| Compound | Symmetry | Functional | Predicted band gap Eg [eV] |
|---|---|---|---|
| strontium silver scandium selenide (SrAgScSe3) | C2/m | ML-HSE06 hybrid DFT | 1.1 |
| ZnGaS2 | Pna21 | ML-HSE06 with spin-orbit coupling | 2.3 |
| InZr2ThLiF16 | C2/c | ML-DD-r2SCANH with spin-orbit coupling | 11.1 |
| RuSi9C10 | P3m1 | ML-HSE06 hybrid DFT | 1.5 |